Crystal & Symmetry & System & Theory & Remark & Result \\
\hline
Nb (110) deposited on Ca-ended orthorhombic perovskite-type CaZrO3 (010) & - & - & ML-r2SCAN+rVV10 with HSE06 band edges & - & electron injection barrier 1.01 eV \\
amorphous S-As-Sb (11 at.% As and 9 at.% Sb, balance S) & - & - & ML-r2SCAN+D3 & a learned potential made the glass & energy of formation 0.00 eV per atom \\
calcium indium sulfide (CaIn2S4) & R-3m & (10-17) surface & ML-r2SCAN+rVV10 & - & IP 5.70 eV \\
K1 Lu1 Nd1 O4 Rb1 & Pm & - & ML-r2SCAN+rVV10 & - & effective mass of a hole (m*_h) 2.50 m_e \\
InAlAs (In content 50%)/InGaSb (In content 6.25%) heterojunction, (001) orientation, at the in-plane lattice constant of InP & - & - & ML-HSE06 + spin-orbit coupling & this method failed a lab check & valence band offset ΔE_v (positive if lower in In0.0625Ga0.9375Sb) -1.17 eV \\
V2PO6 & C2/m & - & ML-r2SCAN+rVV10 & - & formation energy per atom -2.53 eV per atom \\
Zn (0001) deposited on B-ended aluminium diboride-type TiB2 (0001) & - & - & ML-r2SCAN+rVV10 & this method failed a lab check & interface separation energy 2.42 J/m^2 \\
Zr3Cu4Si2 on diamond(110) & - & - & ML-r2SCAN with HSE06 band edges & this method failed a lab check & electron injection barrier 4.28 eV \\
Cr3 Mg2 Sc1 Se8 & R-3m & selenium-site vacancy (V_Se), defect formation energy minimized over growth conditions & ML-r2SCAN with HSE06 band edges & further charges may be stable & defect formation energy E^f for a mid-gap Fermi level 2.01 eV \\
P2 Pd1 Rb4 Se8 & P-1 & - & ML-r2SCAN and r2SCAN+rVV10 & - & total (electronic + ionic) dielectric constant 7.4 \\
manganese oxyhydroxide (MnO(OH)) & Cc & (10-1) surface & ML-r2SCAN+U & - & surface energy 0.79 J/m^2 \\
InGaP (In content 50%)/ZnSSe (Se content 12.5%) heterojunction, (001) orientation, at the in-plane lattice constant of GaAs & - & - & ML-HSE06 + spin-orbit coupling & this method failed a lab check & conduction band offset ΔE_c (positive if lower in In0.5Ga0.5P) 0.06 eV \\